Machine-learning estimates, not calculations

Ge on Si's site next to Sc on Si's site in β-Si3N4 (P63/m) was studied in ML-HSE06, where its binding energy (positive if they attract) (Ge_Si(-2) + Sc_Si(-1) → Ge_Si–Sc_Si(-3)) equals -0.68 eV.

A defect pair of a Ta-on-B substitution and a Zn-on-B substitution in h-BN was studied in ML-predicted HSE06, where its binding energy (positive if they attract) (Fermi level at the conduction band's bottom) equals -0.22 eV.

The (Ti_C–Sn_C) defect complex in diamond (carbon) was studied in ML-predicted HSE06, where its binding energy (positive if they attract) (between neutral defects) equals -1.03 eV.

The (Li_Sc–Al_Sc) defect complex in cubic scandium(III) oxide (Ia-3) was studied in ML-HSE06, where its binding energy (positive if they attract) (Al_Sc(0) + Li_Sc(+1) → Al_Sc–Li_Sc(+1)) equals 0.79 eV.

Within estimated HSE06, the (P_In–Mg_Ga) defect complex in CuAu-I ordered GaInAs2 (P-4m2) (an ordered alloy) is found to have a binding energy (positive if they attract) (between neutral defects) of 1.18 eV.

The (Ge_La–Ga_O) defect complex in hexagonal lanthanum(III) oxide (P-3m1) was studied in ML-HSE06, where its binding energy (positive if they attract) (Fermi level at mid-gap) equals 1.72 eV.

The (Nb_Ge–Al_Ge) defect complex in rutile germanium oxide was studied in ML-estimated HSE06, where its binding energy (positive if they attract) (Al_Ge(-1) + Nb_Ge(+1) → Al_Ge–Nb_Ge(0)) equals 0.5 eV.

Within ML-estimated HSE06, the (Sr_Al–Fe_Al) defect complex in w-aluminum nitride is found to have a binding energy (positive if they attract) (Fe_Al(-1) + Sr_Al(-1) → Fe_Al–Sr_Al(-2)) of -0.34 eV.